Estimated by a model fitted to DFT

formula  functional  remark  work of separation [J/m²]
tetragonal Mo$_{2}$N(100) deposited on hexagonal ZnS(0001)B  surrogate r2SCAN+rVV10  this method failed a lab check: work of separation  1.31
rhombohedral InSe(0001) deposited on orthorhombic BaZnOS(110)  surrogate r2SCAN+rVV10  -  0.43
P6/mmm NbB2(11-20) on P-1 HfZrO4(101) [baddeleyite (-101)]  surrogate r2SCAN+rVV10  this method failed a lab check: work of separation  2.3
cubic PtAl(110) deposited on cubic ZnS(110)  surrogate r2SCAN+rVV10  this method failed a lab check: work of separation  1.33
rhombohedral LiPb(01$\bar{1}$2) deposited on hexagonal MoP(0001)  surrogate r2SCAN+rVV10  -  2.54
Pm-3m LaPd3(111) on Imma MgB7(001)  surrogate r2SCAN+rVV10  this method failed a lab check: work of separation  3
cubic Co(111) deposited on rhombohedral CaPtF$_{6}$(01$\bar{1}$2)  surrogate r2SCAN+rVV10  this method failed a lab check: work of separation  0.85
P6222 NbGe2(10-11) on P4/mmm Ca3BN3(110)  surrogate r2SCAN+rVV10  this method failed a lab check: work of separation  1.58
Ti(0001)–YAlO$_{3}$(010) interface  surrogate r2SCAN+rVV10  this method failed a lab check: a work of adhesion's change between two substrates  3.45
orthorhombic FeAl$_{6}$(111) deposited on monoclinic Ag$_{2}$ZnSiO$_{4}$(010)  surrogate r2SCAN+rVV10  this method failed a lab check: work of separation  2.14
cubic MgO(100) deposited on orthorhombic Al$_{4}$CO$_{4}$(010)  surrogate r2SCAN+rVV10  -  0.68
orthorhombic BiCuS$_{2}$(001) deposited on orthorhombic KAuO$_{2}$(010)  surrogate r2SCAN+rVV10  -  0.3
cubic HoMg(100) deposited on cubic MgO(100)  surrogate r2SCAN+rVV10  this method failed a lab check: work of separation  0.87
R-3c LaCuO3(01-12) on P-421c Pd4Se(001)  surrogate r2SCAN+rVV10  -  2.45
cubic YZn(100) deposited on orthorhombic Gd$_{3}$NbO$_{7}$(010)  surrogate r2SCAN+rVV10  this method failed a lab check: work of separation  1.43
Cmce CoGe2(110) on Pm-3m HoHg(100)  surrogate r2SCAN+rVV10  -  3.27
tetragonal BAsO$_{4}$(100) deposited on cubic NiO(100)  surrogate r2SCAN+rVV10  -  0.77
CuZn(110)–Mo-ended Mo$_{2}$B(001) interface  surrogate r2SCAN+rVV10  this method has passed no lab check, and failed one on pairs that react  3.71
cubic Ni(111) deposited on rhombohedral NaHF$_{2}$(01$\bar{1}$2)  surrogate r2SCAN+rVV10  this method failed a lab check: work of separation  0.39
orthorhombic TaB(010) deposited on monoclinic HfO$_{2}$(11$\bar{1}$)  surrogate r2SCAN+rVV10  this method failed a lab check: work of separation  2.59
Sr(111)–TiB(210) interface  surrogate r2SCAN+rVV10  this method has passed no lab check, and failed one on pairs that react  1.79
P42/mnm Ti2N(110) on R-3m B13C2(01-12)  surrogate r2SCAN+rVV10  -  4.83
monoclinic SnNb$_{2}$O$_{6}$(100) deposited on cubic CoAl$_{2}$O$_{4}$(111)  surrogate r2SCAN+rVV10  -  0.81
tetragonal BaWO$_{4}$(001) deposited on orthorhombic SiS$_{2}$(110)  surrogate r2SCAN+rVV10  -  0.23
Pbcn V2C(111) on I4/mcm Mo5Ge3(110)  surrogate r2SCAN+rVV10  -  4.34
cubic V$_{3}$Si(100) deposited on tetragonal TiAl(001)  surrogate r2SCAN+rVV10  -  4.37
Y(0001) on Ta-ended TaN(0001) (tungsten carbide structure)  surrogate r2SCAN+rVV10  this method has passed no lab check, and failed one on pairs that react  3.53
Pm-3m SrHg(111) on P63/mmc Ta3AlC2(0001)  surrogate r2SCAN+rVV10  -  2.54
cubic V$_{3}$Sb(110) deposited on trigonal SiO$_{2}$(10$\bar{1}$1)  surrogate r2SCAN+rVV10  this method failed a lab check: work of separation  3.62
I4/mcm Ta2B(001) on P-4m2 AlInAs2(112) [zincblende (110)]  surrogate r2SCAN+rVV10  this method failed a lab check: work of separation  2.45
cubic TiN(100) deposited on cubic Th(100)  surrogate r2SCAN+rVV10  -  1.92
monoclinic Pt$_{3}$Si(10$\bar{1}$) deposited on rhombohedral MnTiO$_{3}$(01$\bar{1}$2)  surrogate r2SCAN+rVV10  this method failed a lab check: work of separation  1.54